ML-r2SCAN predicts that Hf₂GeSiO₈ (P1̄, triclinic) (for T = 300 K) has a lattice thermal conductivity κ_pure of isotopically pure material of 7.7 W/mK. ML-r²SCAN with HSE06 band edges predicts that an Oᵢ center in TiSnO₄ (Pca2₁, orthorhombic) (remark: further charges may be stable) has a (1+/0) CTL above the VBM of 1.27 eV. ML-GW (G₀W₀@r²SCAN) predicts that FrYSe2 (R-3m) has an estimated bandgap of 3.33 eV. an ML model of a dielectric-dependent hybrid + spin-orbit coupling predicts that KTaO3/SrZrO3 on Sr0.5Ca0.5ZrO3(001) (remark: this method failed a lab check) has a valence band offset Ev(KTaO₃) − Ev(SrZrO₃) of 0.46 eV. ML-r2SCAN predicts that B dissolved in Al at 900 K has a segregation free energy at grain boundaries (ΔF_seg) of -0.75 eV. ML-r2SCAN gives MgSiO₃ (P2₁, monoclinic) an ion-clamped dielectric constant (r²SCAN) of 2.40. ML-RPBE predicts that the (110) surface of TiSbS2 (C2/c) has a DFT-RPBE CO adsorption energy of -0.35 eV. ML-r²SCAN+rVV10 predicts that Te₅₁Ge₃₇As₁₂ glass (remark: a learned potential made the glass) has a Young's modulus (Y) of 25.3 GPa. ML-r2SCAN predicts that FrK(ClO₄)₂ (R3̄m, rhombohedral) has a valence-band hole effective mass of 12.5 mₑ. ML-r²SCAN+rVV10 with HSE06 band edges predicts that Pm-3m CsCl(110) on Fm-3m NiF2(111) has a valence band offset Ev(CsCl) − Ev(NiF₂) of 1.31 eV. ML-r2SCAN predicts that the (021) surface of LiZn3 (Cmmm) has a N adsorption energy (r2SCAN) of 0.41 eV. ML-r²SCAN+rVV10 predicts that the Al₃Sc (111)/WB (110) interface (remark: this method failed a lab check) has a work of separation (WoS) of 3.03 J m⁻².